A fitted model's guesses for materials that may not exist:

Task: estimate the ML-HSE06 result for triclinic AlTeH$_6$C$_2$Se$_4$Br$_5$ in P-1.
Answer: estimated energy band gap 2.28 eV

Task: estimate the ML-r2SCAN with HSE06 band edges result for the Mg$_\text{In}$ defect in monoclinic In$_4$CaS$_7$ in Pc (in the growth that favours it most) (remark: further charges may be stable).
Answer: ΔH$_f$ (E$_F$ = E$_{VBM}$ + E$_g$/2) 0.72 eV

Q: What does ML-r2SCAN+rVV10 give for cubic Rb$_2$KAsBr$_6$ in Fm-3m?
A: The CBM effective mass is 0.59 mₑ.

Q: What does ML-r2SCAN+rVV10 give for amorphous Zn57Se35Al8 oxide (remark: a learned potential made the glass)?
A: The Young's modulus of elasticity is 66 GPa.

Q: What does ML-r2SCAN give for orthorhombic Lu$_2$O$_2$(O$_2$) in Fmmm?
A: The CBM effective mass is 1.31 mₑ.

Q: What does ML-HSE06 give for the (001) surface plane of triclinic BaS$_9$ in P1 (from the bulk band edges)?
A: The ionization potential (IP) is 5.94 eV.

Q: What does ML-r2SCAN give for an amorphous SiO$_2$–HfO$_2$ dielectric stack incorporating a layer of Cs–Te–O with cation fractions of 75% Cs and 25% Te (remark: a learned potential made the glass; this method failed a lab check; the HfO2 is largely crystalline)?
A: The V$_t$ shift is -1.826 V.

Q: What does ML-HSE06 with spin–orbit coupling give for a cadmium sulfide/In$_{0.1875}$Al$_{0.375}$Ga$_{0.4375}$P heterostructure grown on GaSb(001) (remark: this method failed a lab check)?
A: The valence-band edge of CdS above that of In$_{0.1875}$Al$_{0.375}$Ga$_{0.4375}$P is -1.03 eV.